- CaSn(TeO$_{3}$)Cl$_{2}$ in Pnma, orthorhombic: ML-r2SCAN shifted to the HSE06 gap onset of direct absorption at 1 per μm 4.16 eV
- Al$_{2}$CdCl$_{8}$ in C2/m, monoclinic: ML-r2SCAN+rVV10 shifted to the HSE06 gap onset of direct absorption at 1 per μm 5.81 eV
- Ac$_{3}$BiTe$_{3}$ in Pc, monoclinic: ML-r2SCAN shifted to the HSE06 gap+SOC onset of direct absorption at 1 per μm 1.01 eV
- Ce$_{2}$O$_{2}$S in P$\bar{3}$m1, trigonal: ML-r2SCAN shifted to the HSE06 gap onset of direct absorption at 1 per μm 2.62 eV
- SrCu3Ga2Ta2O12 in P-4m2: ML-r2SCAN shifted to the HSE06 gap onset of direct absorption at 1 per μm 3.82 eV
- SrY$_{2}$CuO$_{5}$ in Pnma, orthorhombic: ML-r2SCAN shifted to the HSE06 gap onset of direct absorption at 1 per μm 3.77 eV
- BaSr$_{3}$Ca$_{4}$Te$_{4}$O$_{20}$ in C2/c, monoclinic: ML-r2SCAN shifted to the HSE06 gap onset of direct absorption at 1 per μm 4.88 eV
- C$_{22}$H$_{27}$Cl$_{2}$NSn in C2, monoclinic: ML-r2SCAN+rVV10 shifted to the HSE06 gap onset of direct absorption at 1 per μm 5.00 eV
- KY$_{2}$NbO$_{6}$ in C2/m, monoclinic: ML-r2SCAN+rVV10 shifted to the HSE06 gap onset of direct absorption at 1 per μm 5.59 eV
- RaNi4O8 in R-3m: ML-r2SCAN+U shifted to the HSE06 gap onset of direct absorption at 1 per μm 1.91 eV
- Bi$_{12}$Sb$_{4}$Te$_{21}$O$_{3}$ in P2, monoclinic: ML-r2SCAN+rVV10 shifted to the HSE06 gap onset of direct absorption at 1 per μm 1.01 eV
- Cs2Cd2(CrSe4)3 in P213: ML-r2SCAN shifted to the HSE06 gap onset of direct absorption at 1 per μm 1.72 eV
- TlZnInCl$_{6}$ in P312, trigonal: ML-r2SCAN+rVV10 shifted to the HSE06 gap onset of direct absorption at 1 per μm 4.54 eV
- CaLa$_{2}$Mg$_{3}$O$_{9}$ in Pnma, orthorhombic: ML-r2SCAN+U shifted to the HSE06 gap onset of direct absorption at 1 per μm 4.35 eV
- PrAsO4 in I41/amd: ML-r2SCAN shifted to the HSE06 gap onset of direct absorption at 1 per μm 6.42 eV
- Li$_{2}$TlBiBr$_{6}$ in R$\bar{3}$, rhombohedral: ML-r2SCAN shifted to the HSE06 gap+SOC onset of direct absorption at 1 per μm 2.58 eV